Calculated results with some random noise added

Formula	Space group	System	Method	Remark	Result
α-aluminum oxide	R3̄c	complex of C at the Al position and Ga at the Al position	approximate hybrid DFT (HSE06)	-	binding energy Eb (positive if bound) for neutral defects 0.37 eV
cubic indium(III) oxide	-	complex of C at the O position and Ti at the In position	approximate hybrid DFT (HSE06)	-	binding energy Eb (positive if bound) for (C(O)–Ti(In))²⁺ formed from C(O)²⁺ + Ti(In)⁺ + e⁻ 0.58 eV
baddeleyite (zirconium dioxide)	-	complex of Cl at the O position and Sr at the Zr position	approximate hybrid DFT (HSE06)	the host may rearrange around Cl_O(+3); the host may rearrange around Sr_Zr(0)	binding energy Eb (positive if bound) for (Cl(O)–Sr(Zr))³⁺ formed from Cl(O)³⁺ + Sr(Zr)⁰ 1.05 eV
wurtzite gallium nitride	P6₃mc	complex of Al at the Ga position and F at the N position	approximate hybrid DFT (HSE06)	-	binding energy Eb (positive if bound) for (Al(Ga)–F(N))²⁺ formed from Al(Ga)⁰ + F(N)²⁺ 0.18 eV
rock-salt magnesium oxide	-	complex of N at the O position and Ti at the Mg position	approximate hybrid DFT (HSE06)	-	binding energy Eb (positive if bound) for neutral defects 3.71 eV
4H-silicon carbide	P6₃mc	complex of a C-on-Si antisite defect and Cl at the C position	approximate hybrid DFT (HSE06)	C_Si–Cl_C can rearrange into a lower defect	binding energy Eb (positive if bound) for neutral defects 2.85 eV
B4 zinc oxide	-	complex of Ga at the Zn position and an O monovacancy	approximate hybrid DFT (HSE06)	-	binding energy Eb (positive if bound) for Fermi energy at mid-gap -1.21 eV
monoclinic gallium(III) oxide	-	complex of Zr at the Ga position and Zr at the Ga position	approximate hybrid DFT (HSE06)	-	binding energy Eb (positive if bound) for neutral defects -0.03 eV
β-Si3N4	P63/m	Al on Si's site next to a vacancy of N	approximate hybrid DFT (HSE06)	-	binding energy Eb (positive if bound) for (Al(Si)–V(N))⁻ formed from Al(Si)⁻ + V(N)⁰ 0.51 eV
diamond-cubic germanium	Fd3̄m	complex of a substitutional P atom and a substitutional S atom	approximate hybrid DFT (HSE06)	-	binding energy Eb (positive if bound) for Fermi energy at the conduction band edge 0.76 eV
wurtzite aluminum nitride	P6₃mc	complex of Ge at the Al position and the N self-interstitial	approximate hybrid DFT (HSE06)	-	binding energy Eb (positive if bound) for neutral defects 3.11 eV
ferroelectric orthorhombic hafnia	-	complex of Sr at the Hf position and Zr at the Hf position	approximate hybrid DFT (HSE06)	-	binding energy Eb (positive if bound) for (Sr(Hf)–Zr(Hf))²⁻ formed from Sr(Hf)²⁻ + Zr(Hf)⁰ -0.1 eV
diamond (carbon)	-	Al-vacancy complex	approximate hybrid DFT (HSE06)	-	binding energy Eb (positive if bound) for (Al(C)–V(C))²⁻ formed from Al(C)⁻ + V(C)⁻ 6.39 eV
silicon-I	-	complex of a substitutional Se atom and the H interstitial	approximate hybrid DFT (HSE06)	-	binding energy Eb (positive if bound) for (Se(Si)–Hᵢ)⁰ formed from Se(Si)⁺ + Hᵢ⁻ 1.7 eV
zircon-type hafnium silicate	-	complex of Al at the Si position and F at the O position	approximate hybrid DFT (HSE06)	-	binding energy Eb (positive if bound) for (Al(Si)–F(O))⁰ formed from Al(Si)⁻ + F(O)⁺ 0.71 eV
alpha-quartz SiO2	P3221	Hf on Si's site next to Zr on Si's site	approximate hybrid DFT (HSE06)	-	binding energy Eb (positive if bound) for (Hf(Si)–Zr(Si))⁻ formed from Hf(Si)⁰ + Zr(Si)⁻ 0.12 eV
alpha-tin monoxide	-	complex of Na at the Sn position and Na at the Sn position	approximate hybrid DFT (HSE06)	-	binding energy Eb (positive if bound) for Fermi energy at the valence band edge 0.19 eV
zinc-blende gallium arsenide	-	complex of Sn at the Ga position and Zn at the Ga position	approximate hybrid DFT (HSE06)	-	binding energy Eb (positive if bound) for neutral defects 2.48 eV
2H-MoS2	P63/mmc	F on S's site next to interstitial H	approximate hybrid DFT (HSE06)	-	binding energy Eb (positive if bound) for (F(S)–Hᵢ)⁻ formed from F(S)⁰ + Hᵢ⁻ 0.91 eV
zircon (ZrSiO₄)	-	complex of F at the O position and La at the Zr position	approximate hybrid DFT (HSE06)	-	binding energy Eb (positive if bound) for (F(O)–La(Zr))⁰ formed from F(O)⁺ + La(Zr)⁻ 0.46 eV
zinc-blende Si₀.₅Ge₀.₅	-	complex of Sb at the Si position and the F interstitial, an ordered alloy	approximate hybrid DFT (HSE06)	F_i can rearrange into a lower defect	binding energy Eb (positive if bound) for (Sb(Si)–Fᵢ)⁰ formed from Sb(Si)⁺ + Fᵢ⁻ 0.6 eV
h-boron nitride	-	complex of Mg at the B position and Si at the B position	approximate hybrid DFT (HSE06)	-	binding energy Eb (positive if bound) for neutral defects 3.1 eV